RhSn2/GaP(110) interface by ML-r2SCAN meta-GGA -> interfacial energy γ 0.95 J m⁻²
Zn5Al7 [P-3m1] by ML-r2SCAN meta-GGA -> bulk modulus B0 90 GPa
MgGa6SiP8 [I-42m] by ML-r2SCAN meta-GGA -> estimated energy band gap 1.79 eV
a-As44Se3Te53 by ML-r²SCAN+D3 (remark: a learned potential made the glass) -> energy of formation 0.12 eV per atom
IrGe/AlN(000-1) interface by ML-r2SCAN meta-GGA -> interfacial energy γ 2.04 J m⁻²
amorphous Se78Mg22 oxide by an ML model of a learned potential -> ρ_mass 3.55 g/cm3
film of tetragonal BaTiO3(210) on ferroelectric orthorhombic ZrO2(110) by ML-r²SCAN+rVV10 (remark: this method failed a lab check) -> interface separation energy 2.24 J m⁻²
KCuPaS4 [P21/m] by ML-r²SCAN+rVV10 -> plasma energy 2.72 eV
Fe4CoBe2Si [R3m] by ML-r2SCAN meta-GGA -> shear modulus 89 GPa
HfCu4Pt4 [I4/mmm] by ML-r2SCAN meta-GGA -> formation enthalpy -0.47 eV per atom
two-layer Nb3SBr7 by ML-r²SCAN+rVV10 (remark: this method failed a lab check) -> separation work 0.248 J m⁻²
a-Al0.45Si0.34La0.21O1.67 by ML-r2SCAN meta-GGA (remark: a learned potential made the glass) -> energy of formation -3.20 eV per atom